Properties predicted by machine learning.

Sr2AuIn3 (No. 8) by ML-r²SCAN+rVV10 => ε′(633 nm) -1.4
HfNiF6 (No. 225) by ML-r²SCAN+U => T_CW -12 K